Approximate values: calculated results with some random noise added.

Using approximate DFT-r2SCAN, we find that the [0 0 1] migration barrier for Ge diffusing interstitially in tetragonal zirconium orthosilicate (I41/amd, zircon-type, neutral charge state) is about 0.04 eV.
The table lists the approximate DFT-HSE06 pair binding energy for n-type limit, EF = Ec (energy cost of separating the pair) for the vacancy-H pair (V_F–H_i) in cubic calcium fluoride (Fm-3m) (remark: the atom fills the vacancy) as about -0.37 eV.
The approximate DFT-HSE06 result for the metastable (-1/0) CTL below the CBM of the Ta-O pair (Ta_Zr–O_i) in monoclinic zirconium oxide (P21/c) is 3.48 eV.
Turning to an O vacancy in monoclinic zirconium oxide, the approximate PBE0 (+1/+2) CTL above the VBM amounts to about 4.29 eV.
The approximate DFT-r2SCAN number for the migration barrier in all three dimensions of Bi migration by the vacancy mechanism in C (Fd-3m, diamond-cubic, on C's site, paired with a vacancy of C, charge -1) (remark: r2SCAN's barrier changed by -0.99 eV from the smaller supercell to the larger, so it may not be converged in the cell's size) is about 10.66 eV.
For Si diffusing interstitially in monoclinic aluminium oxide (C2/m, θ-phase, 4+ charge state) (remark: In r2SCAN a form with the displaced host atom further from the guest, or the host further rearranged, lies up to 0.2 eV below the lowest compact form), the approximate DFT-r2SCAN activation barrier for 3D migration (upper bound) is about 2.4 eV.
The entry for the Sb_Si defect coordinated to 3 Ge and 1 Si at site 2 in plane 5 of Si0.5Ge0.5/a-Ni0.50(Si,Ge)0.50 junction sample 4 records the approximate r2SCAN (VASP, relaxed, k points: 4, spin orbit: False) electron SBH shift as about -0.92 eV.
